According to ML-DFT (r2SCAN), a crystalline Nb3TiN4 gate on a-HfO2 (remark: a learned potential made the glass; this method failed a lab check) has an effective work function of 3.70 eV. At the ML-hybrid DFT (HSE06) level, V_Ge in ZnAg2GeSe3S [#8] (remark: further charges may be stable) shows a transition level above valence band (+1/0) of 0.56 eV.